CaPb₄Se₅ (R3̄m, #166), V_Pb center; ML-r2SCAN with HSE06 band edges (remark: further charges may be stable); acceptor ionization energy (0/-): 0.00 eV
Ag₂V₄O₁₁ (C2/m, #12), Ge_V center; ML-r2SCAN with HSE06 band edges (remark: further charges may be stable); acceptor ionization energy (0/-): 0.72 eV
GaBSe₃ (Cmce, #64), at 300 K; ML-r2SCAN; isotopically pure lattice thermal conductivity: 5.4 W m-1 K-1
NaFe₃Al₆Ge₆O₂₁(BO₃)₃F (R3m, #160), F vacancy (V_F) diffusion, ion charge: -1, path: the easiest; ML-r2SCAN+U on a learned potential's paths; migration barrier Em: 4.94 eV
Ba₅ScTi₄O₁₅ (Cm, #8); ML-HSE06; predicted Eg: 0.11 eV
Mo3Si on β-Ga2O3(100); ML-r2SCAN with HSE06 band edges (remark: this method failed a lab check); n-type Schottky barrier height: 0.36 eV
HfV₂Si₂Bi₂B₂ (Cm, #8); ML-r2SCAN; plasma frequency: 3.19 eV
Hf₁₅Ga₇P₁₄Pd₂₇ (P2₁/m, #11); ML-r2SCAN; plasma frequency: 1.97 eV
tetragonal KAgO(101) with a cubic LiCl(100) overlayer; ML-r2SCAN+rVV10 (remark: this method failed a lab check); ideal work of separation: 0.35 J/m²
N₄Se₃ (R3̄m, #166); ML-r2SCAN+rVV10; compression modulus: 28.0 GPa
ZnZrO₃ (R3̄, #148), at 300 K; ML-r2SCAN+U; isotopically pure lattice thermal conductivity: 4.0 W m-1 K-1
CuTa2O6 (Pmmm); ML-r2SCAN; effective hole mass: 3.4 mₑ